monoclinic ScHf$_{2}$Zr$_{3}$O$_{6}$ (1 0 $\bar{1}$) (C2/m, #12) | ML-r2SCAN | electron work function: 2.81 eV
non-crystalline Ni$_{61}$La$_{31}$Si$_{8}$ | ML-r2SCAN (remark: a learned potential made the glass) | mass density (ρ): 7.43 g/cm³
MnS2 (Pa-3), (100) surface | ML-r2SCAN | ionization potential: 5.15 eV
Nb3Ge4 (I4/mmm), (112) surface | ML-LDA | electron work function: 4.47 eV
orthorhombic TaCuRuZr (Pmmm, #47), Cu_Ru + Ru_Cu antisite pair, charge: 0 | ML-r2SCAN | E$_{f}$ (close antisite pair): -0.11 eV
rhombohedral Ca$_{3}$Bi$_{2}$Te$_{6}$ (R$\bar{3}$m, #166) | ML-HSE06 + spin-orbit coupling | m$_{e}$*: 0.269 mₑ
Si$_{0.49}$H$_{0.51}$ glass (ρ = 2.102 g/cm³) | ML-r2SCAN (remark: a learned potential made the glass) | total dielectric constant (electronic + ionic): 11.0
Sc2Ti2In2Ge9 (Cmmm) | ML-LDA | bulk modulus K: 100 GPa